Machine-learning estimates, not calculations

Im-3m Ta(110) on I4/mmm ZrH2(112)
functional: ML-r2SCAN+rVV10
work of separation: 2.92 J m⁻²